Estimates for ideal, clean interfaces

| Crystal | Functional | Remark | Ideal work of separation [J/m²] |
|---|---|---|---|
| P3121 GaPO4(10-12) on P3121 GaAsO4(01-12) | surrogate r²SCAN+rVV10 | - | 1.7 |
| Sb$_2$Te(0001)/α-W(111) stack | surrogate r²SCAN+rVV10 | - | 3 |
| α-W(110)/LuIr$_2$(111) stack | surrogate r²SCAN+rVV10 | - | 5.4 |
| CuAl$_2$(110)/MnBi(10$\bar{1}$0) stack | surrogate r²SCAN+rVV10 | - | 1.3 |
| Pm-3m Ti3InN(110) on Fm-3m TiN(100) | surrogate r²SCAN+rVV10 | - | 3.6 |
| cubic NbN(100)/AgGaSe$_2$(101) stack | surrogate r²SCAN+rVV10 | this method failed a lab check: work of separation | 1.2 |
| rock salt-type NbN(110)/Pd(001) interface | surrogate r²SCAN+rVV10 | this method has passed no lab check, and failed one on pairs that react | 3.6 |
| As$_2$O$_5$(110)/BAs(110) stack | surrogate r²SCAN+rVV10 | - | 1 |
| NbGa$_3$(001)/PtAs$_2$(100) stack | surrogate r²SCAN+rVV10 | this method failed a lab check: work of separation | 2.3 |
| TmTl(110)/Er(10$\bar{1}$1) stack | surrogate r²SCAN+rVV10 | - | 2.1 |
| P4/mcc NbTe4(100) on P3121 BeF2(10-11) | surrogate r²SCAN+rVV10 | this method failed a lab check: work of separation | 0.3 |
| Au(111)/Ba$_2$TiSi$_2$O$_8$(110) stack | surrogate r²SCAN+rVV10 | this method failed a lab check: work of separation | 1.1 |
| Nb$_3$B$_2$(111)/PdGe(101) stack | surrogate r²SCAN+rVV10 | - | 3.4 |
| Ag$_2$O$_3$(010)/MgGeN$_2$(010) stack | surrogate r²SCAN+rVV10 | - | 2.6 |
| Pt(111)/Zr$_3$O(10$\bar{1}$1) stack | surrogate r²SCAN+rVV10 | - | 5.4 |
| Pm-3m ZrIr3(100) on P63/mmc Mg(0001) | surrogate r²SCAN+rVV10 | - | 4.1 |
| cubic SrZrO$_3$(100)/KBr(100) stack | surrogate r²SCAN+rVV10 | - | 0.5 |
| R-3m B13C2(0001) on Cmc21 Ca3Ti2O7(110) | surrogate r²SCAN+rVV10 | this method failed a lab check: work of separation | 2.2 |
| Pm-3m YbHg(110) on I41/amd TiO2(101) | surrogate r²SCAN+rVV10 | this method failed a lab check: work of separation | 1.9 |
| LiTl(110)/Fe$_4$N(110) stack | surrogate r²SCAN+rVV10 | - | 1.8 |
| TiTe$_2$(0001)/BP(111)A stack | surrogate r²SCAN+rVV10 | this method failed a lab check: work of separation | 0.6 |
| TiRe(111)/Al(100) stack | surrogate r²SCAN+rVV10 | - | 4.9 |
| lithium niobate-type LiTaO$_3$(10$\bar{1}$0)/Pb(001) interface | surrogate r²SCAN+rVV10 | this method failed a lab check: a work of adhesion's change between two substrates | 0.4 |
| Ir(111)/W$_5$Si$_3$(101) stack | surrogate r²SCAN+rVV10 | - | 5.3 |